# Values estimated by a neural network (not calculations)

HfMgZr3N6 (P21/m), neutral N vacancy, N-rich; ML-r²SCAN; energy of formation: 2.40 eV
Tl3PbAl7O13 (R3c); ML-r²SCAN; mh*: 7.5 m₀
amorphous Ta0.55Si0.23Hf0.22O2.275; ML-r2SCAN+rVV10 (remark: a learned potential made the glass); Young's modulus: 89 GPa
BaZrFe2Sn2C (Cm); ML-r²SCAN; ħω_p: 1.66 eV